monoclinic RbAgHfSe3 in P21/m, #11, (10-1) surface / ML-DFT-r2SCAN / ionization energy 2.6 eV
monoclinic Cs3LiHfO4 in P21/m, #11, (001) surface / ML-DFT-r2SCAN / ionization energy 3.4 eV
monoclinic LuGeO3F in C2/m, #12, (001) surface / ML-DFT-r2SCAN / ionization energy 7.4 eV
tetragonal neodymium orthoarsenate (NdAsO4) in I41/amd, #141, (100) surface / ML-r²SCAN+rVV10 (remark: 4f levels left out) / ionization energy 7.6 eV
tetragonal LiAl3P2Se2 in P-4m2, #115, (001) surface / ML-DFT-r2SCAN / ionization energy 4.1 eV
tetragonal ordered Zn0.75Cd0.25Se0.125S0.875 in P-4m2, #115, (118) surface / ML-DFT-r2SCAN / ionization energy 6.2 eV
monoclinic dilead trioxide (Pb2O3) in P21/c, #14, (11-2) surface / ML-r²SCAN+rVV10 / ionization energy 6.1 eV
trigonal ZrTi4PbO12 in P3, #143, (10-11) surface / ML-DFT-r2SCAN / ionization energy 7.4 eV
Sc2ZrO5 in I41/amd, (001) surface / ML-DFT-r2SCAN / ionization energy 6.4 eV
triclinic CdSi2O5 in P-1, #2, (110) surface / ML-DFT-r2SCAN / ionization energy 7.3 eV
triclinic lutetium disilicate (Lu2Si2O7) in P-1, #2, (001) surface / ML-DFT-PBEsol / ionization energy 6.7 eV
monoclinic AgInSiTe4 in Cc, #9, (010) surface / ML-r²SCAN+rVV10 / ionization energy 5.3 eV
triclinic C12H8CdN2O5 in P-1, #2, (110) surface / ML-DFT-r2SCAN / ionization energy 6.3 eV
Pb3ZnSe4 in R-3m, (01-18) surface / ML-r²SCAN+rVV10 / ionization energy 4.6 eV
tetragonal Sr3PbCl8 in I4/mmm, #139, (112) surface / ML-DFT-r2SCAN / ionization energy 7.3 eV
rhombohedral ScBiO3 in R3c, #161, (11-20) surface / ML-DFT-r2SCAN / ionization energy 6.0 eV
orthorhombic LiP5 in Pna21, #33, (010) surface / ML-DFT-r2SCAN / ionization energy 4.9 eV
Ca2TiO4 in Pnma, (100) surface / ML-DFT-r2SCAN / ionization energy 4.7 eV
Na3YBi2 in P-3m1, (0001) surface / ML-r²SCAN+rVV10 / ionization energy 2.6 eV
tetragonal BaMg2(PO4)2 in I41/acd, #142, (112) surface / ML-r²SCAN+U / ionization energy 6.1 eV
monoclinic Mg9Sb4P2 in C2/m, #12, (20-1) surface / ML-r²SCAN+rVV10 / ionization energy 4.1 eV
cubic Tl2WO3(TeO3) in P213, #198, (100) surface / ML-DFT-r2SCAN / ionization energy 6.3 eV
tetragonal Fr2SeBr4 in I4/mmm, #139, (001) surface / ML-DFT-r2SCAN / ionization energy 5.1 eV
Bi2GaSe4I in C2/m, (10-1) surface / ML-r²SCAN+rVV10 / ionization energy 5.9 eV
trigonal CsSc3Hf2N6 in P-3m1, #164, (01-12) surface / ML-DFT-r2SCAN / ionization energy 3.2 eV
LuNi2O5 in Pbam, (010) surface / ML-r²SCAN+U / ionization energy 6.4 eV
tetragonal ZnIn2SiP4 in I-42m, #121, (101) surface / ML-DFT-r2SCAN / ionization energy 5.4 eV
tetragonal Al15Si8Sb2AsSe8 in I-4, #82, (100) surface / ML-r²SCAN+U+rVV10 / ionization energy 5.1 eV
Li4BaSrCaSi2N6 in C2, (100) surface / ML-DFT-r2SCAN / ionization energy 2.1 eV
C2OP2 in P4/nmm, (001) surface / ML-r²SCAN+rVV10 / ionization energy 5.9 eV
trigonal AlCr2N3 in P-3m1, #164, (20-21) surface / ML-DFT-r2SCAN / ionization energy 4.1 eV
monoclinic Ti6V15S2O24 in C2/m, #12, (131) surface / ML-r²SCAN+rVV10 / ionization energy 2.9 eV